ML estimates for real and hypothetical materials (not simulated directly):

* intermetallic Sc₂PdSn (space group Fm3̄m, No. 225): ML-r2SCAN meta-GGA states at the Fermi level 0.556 per eV per atom
* intermetallic SrMgAg₂ (space group P4̄m2, No. 115): ML-r2SCAN meta-GGA states at the Fermi level 0.493 per eV per atom
* intermetallic Sc₂AgGa₃ (space group P3m1, No. 156): ML-r2SCAN meta-GGA states at the Fermi level 0.221 per eV per atom
* intermetallic Pd₄AlBi₅ (space group C2/m, No. 12): ML-r2SCAN meta-GGA states at the Fermi level 0.364 per eV per atom
* SrZrRuO₆ (strontium zirconium ruthenium oxide) (space group P3̄1c, No. 163): ML-r2SCAN meta-GGA states at the Fermi level 0.515 per eV per atom
* TiMn6P4 (space group P-6m2): ML-r2SCAN meta-GGA states at the Fermi level 0.423 per eV per atom
* intermetallic Ba₃Mg₂Ag₄ (space group C2/m, No. 12): ML-r2SCAN meta-GGA states at the Fermi level 0.655 per eV per atom
* intermetallic Ti₂Rh₂Au (space group P4/mbm, No. 127): ML-r2SCAN meta-GGA states at the Fermi level 0.705 per eV per atom
* Cs₂Ga₇Te (cesium gallium telluride) (space group P6₃mc, No. 186): ML-r2SCAN+rVV10 states at the Fermi level 0.211 per eV per atom
* intermetallic Rh₆ZrPt (space group P4/mmm, No. 123): ML-r2SCAN meta-GGA states at the Fermi level 1.09 per eV per atom
* MgFeNi9Sn10Sb3 (space group P-4m2): ML-r2SCAN meta-GGA states at the Fermi level 0.381 per eV per atom
* AgPtTe4 (space group P2/m): ML-r2SCAN+rVV10 states at the Fermi level 0.437 per eV per atom
* BaCuIn2Al (space group I4mm): ML-r2SCAN meta-GGA states at the Fermi level 0.431 per eV per atom
* intermetallic Au₄In₃Sn₃ (space group Cm, No. 8): ML-r2SCAN+rVV10 states at the Fermi level 0.335 per eV per atom
* Ca₁₇TlZn₂₈Pd₇Au₂₁ (space group P4̄m2, No. 115): ML-r2SCAN meta-GGA states at the Fermi level 0.365 per eV per atom
* intermetallic Sc₁₆CoIr₄Ru₃ (space group P4̄, No. 81): ML-r2SCAN meta-GGA states at the Fermi level 0.707 per eV per atom
* intermetallic CaMg₄Zn₄ (space group P4₂/nmc, No. 137): ML-r2SCAN meta-GGA states at the Fermi level 0.388 per eV per atom
* Ga12Co2Ir9Pd6 (space group Fmm2): ML-r2SCAN meta-GGA states at the Fermi level 0.273 per eV per atom
* La₄O₂Se₃ (space group C2/m, No. 12): ML-r2SCAN meta-GGA states at the Fermi level 0.381 per eV per atom
* YZr7In14Sn7Pd7 (space group I4mm): ML-r2SCAN meta-GGA states at the Fermi level 0.283 per eV per atom
* Mg28Cr7Co3Ag7Pt (space group P4/mmm): ML-r2SCAN meta-GGA states at the Fermi level 0.319 per eV per atom
* intermetallic Hf₆Sc₈Ti₁₆Ga₃ (space group P3̄, No. 147): ML-r2SCAN meta-GGA states at the Fermi level 0.88 per eV per atom
* Ni₉IrGe₂ (nickel iridium germanide) (space group P4/mmm, No. 123): ML-r2SCAN meta-GGA states at the Fermi level 0.88 per eV per atom
* intermetallic AcZn₃Cu (space group Pa3̄, No. 205): ML-r2SCAN meta-GGA states at the Fermi level 0.499 per eV per atom
* Rh5Ti6Mg (space group Immm): ML-r2SCAN meta-GGA states at the Fermi level 0.78 per eV per atom
* Mg₃Al₂B₈O (space group R3̄m, No. 166): ML-r2SCAN meta-GGA states at the Fermi level 0.115 per eV per atom
* BaSr7Cu2Co6O24 (space group Amm2): ML-r2SCAN+U states at the Fermi level 0.345 per eV per atom
* Sr₂Zn₂In₃As (strontium zinc indium arsenide) (space group R3m, No. 160): ML-r2SCAN meta-GGA states at the Fermi level 0.239 per eV per atom
* intermetallic ThAu₂ (space group P6/mmm, No. 191): ML-r2SCAN meta-GGA states at the Fermi level 0.560 per eV per atom
* Sr5PdAg2 (space group P63/m): ML-r2SCAN meta-GGA states at the Fermi level 0.588 per eV per atom
* BaFe₁₀O₂₇ (barium iron oxide) (space group P3̄c1, No. 165): ML-r2SCAN meta-GGA states at the Fermi level 0.141 per eV per atom
* Zr₁₃Al₄PtC₆N (space group P4/mmm, No. 123): ML-r2SCAN meta-GGA states at the Fermi level 0.344 per eV per atom